Rough figures, taken from calculations and perturbed at random

* MgO, Al dopant on a Mg site complexed with a B dopant on a Mg site: approximate hybrid DFT (HSE06) (remark: Al_Mg–B_Mg can rearrange into a lower defect) transition level above valence band (+2/+1) 5.38 eV
* monoclinic HfO2, Y dopant on a Hf site complexed with a H interstitial: approximate hybrid DFT (HSE06) transition level above valence band (0/-2) 4.22 eV
* HfSiO4 (I41/amd), B on Si's site next to a vacancy of O: approximate hybrid DFT (HSE06) (remark: B_Si–v_O(-4) has rearranged away from the named sites; some electrons of B_Si–v_O(-4) may be the host's own; B_Si–v_O(-4) may not be converged; B_Si–v_O(-5) has rearranged away from the named sites; some electrons of B_Si–v_O(-5) may be the host's own; B_Si–v_O(-5) may not be converged) transition level above valence band (-4/-5) 6.95 eV
* zinc-blende SiGe (F-43m), vacancy of Si next to interstitial O, an ordered alloy: approximate hybrid DFT (HSE06) (remark: v_Si–O_i(0) can rearrange into a lower defect; at or just beyond a band edge in HSE06) transition level above valence band (+1/0) -0.27 eV
* α-Al2O3 (R-3c), Si dopant on an Al site complexed with a Zr dopant on an Al site: approximate hybrid DFT (HSE06) transition level above valence band (0/-2) 7.11 eV
* bixbyite In2O3, Hf dopant on an In site complexed with a N dopant on an O site: approximate hybrid DFT (HSE06) transition level above valence band (+1/0) 1.15 eV
* InP, N dopant on a P site complexed with a H interstitial: approximate hybrid DFT (HSE06) transition level above valence band (+1/0) 1.68 eV
* β-Si3N4, N vacancy: approximate hybrid DFT (HSE06) transition level above valence band (-2/-3) 5.38 eV
* β-Ga2O3 (C2/m), Be on Ga's site next to Si on Ga's site: approximate hybrid DFT (HSE06) transition level above valence band (+1/0) 0.65 eV
* ZrSiO4 (I41/amd), La dopant on a Zr site complexed with a N dopant on an O site: approximate hybrid DFT (HSE06) (remark: La_Zr–N_O(+3) may not be converged; the host may rearrange around La_Zr–N_O(+3)) transition level above valence band (+3/+1) 1.13 eV
* monoclinic ZrO2, La dopant on a Zr site complexed with a Ti dopant on a Zr site: approximate hybrid DFT (HSE06) transition level above valence band (0/-1) 1.49 eV
* 4H-SiC, Sc dopant on a Si site complexed with a Sc dopant on a Si site: approximate hybrid DFT (HSE06) (remark: at or just beyond a band edge in HSE06) transition level above valence band (+1/0) -0.16 eV
* A-type La2O3, F dopant on an O site complexed with a Zr dopant on a La site: approximate hybrid DFT (HSE06) (remark: a level of F_O–Zr_La(-2) may be missing) transition level above valence band (-1/-2) 5.5 eV
* HfZrO4 (Pc), Mg dopant on a Hf site complexed with a Si dopant on a Hf site, ordered mixed crystal: approximate hybrid DFT (HSE06) (remark: some electrons of Mg_Hf–Si_Hf(-4) may be the host's own; Mg_Hf–Si_Hf(-4) may not be converged) transition level above valence band (-2/-4) 5.21 eV
* cubic Y2O3 (Ia-3), Ge on Y's site next to a vacancy of Y: approximate hybrid DFT (HSE06) (remark: the host may rearrange around Ge_Y–v_Y(+1)) transition level above valence band (+1/-2) 1.51 eV
* diamond cubic Si (Fd-3m), Bi on Si's site next to P on Si's site: approximate hybrid DFT (HSE06) transition level above valence band (+2/+1) 0.46 eV